Properties predicted by machine learning for real and hypothetical materials (not calculations).

With ML-r²SCAN, we obtain for Rb2MnS2 [#72] a lowest energy among non-FM spin configurations, referenced to FM of -185 meV per magnetic atom.
With ML-r²SCAN, we obtain for HfIrAl4 [I41/amd] a lowest energy among non-FM spin configurations, referenced to FM of 1 meV per magnetic atom.
Calculations on Cd2FeInO6 [#14] with ML-r²SCAN+rVV10 yield a lowest energy among non-FM spin configurations, referenced to FM of -11 meV per magnetic atom.
With ML-r²SCAN, we obtain for Co3IrGe4 [#146] a lowest energy among non-FM spin configurations, referenced to FM of -1 meV per magnetic atom.
Calculations on MnCrZrO7 [#147] with ML-r²SCAN yield a lowest energy among non-FM spin configurations, referenced to FM of 0 meV per magnetic atom.
With ML-r²SCAN, we obtain for Li2GdSiIO8 [I-4] a lowest energy among non-FM spin configurations, referenced to FM of 0 meV per magnetic atom.
Calculations on YCo4Si [#187] with ML-r²SCAN yield a lowest energy among non-FM spin configurations, referenced to FM of 30 meV per magnetic atom.
With ML-r²SCAN, we obtain for Fe3Co3Ir2 [#38] a lowest energy among non-FM spin configurations, referenced to FM of 81 meV per magnetic atom.